Properties predicted by machine learning for real and hypothetical materials (not simulated directly):

## Mg2Pt3Al (P-3m1, no. 164)
ML-DFT (r2SCAN) results
bulk elastic modulus: 156 GPa

## YSbO4 (I-4, no. 82)
ML-DFT (r2SCAN) results
bulk elastic modulus: 32 GPa

## RbLaZnTe3 (C2/m, no. 12)
ML-DFT (r2SCAN) results
bulk elastic modulus: 19 GPa

## Zr10N13 (C2/m)
ML-DFT (r2SCAN) results
bulk elastic modulus: 201 GPa